These calculated values have been blurred a little, so none is exact

Formula; Symmetry; Case; Functional; Remark; Result
α-Al₂O₃; R3̄c; Zr_Al–Hf_Al center; approximate HSE06 hybrid DFT; -; pair binding energy (isolated defects minus complex) for (Hf_Al–Zr_Al)²⁺ formed from Hf_Al⁺ + Zr_Al⁺ -0.3 eV
α-quartz SiO₂; P3₂21; F_O–C_Si center; approximate HSE06 hybrid DFT; -; pair binding energy (isolated defects minus complex) for Fermi energy at mid-gap 2.24 eV
monoclinic HfO₂; P2₁/c; Hᵢ–Ca_Hf center; approximate HSE06 hybrid DFT; "the host may rearrange around Ca_Hf–H_i(+2); the host may rearrange around Ca_Hf–H_i(+1)"; trap level Et − Ev (2+/+) 0.15 eV
Hf1 O4 Zr1; Pc; Mg_Hf–Ga_Hf center, atomically ordered alloy; approximate HSE06 hybrid DFT; -; pair binding energy (isolated defects minus complex) for (Ga_Hf–Mg_Hf)³⁻ formed from Ga_Hf⁻ + Mg_Hf²⁻ -0.71 eV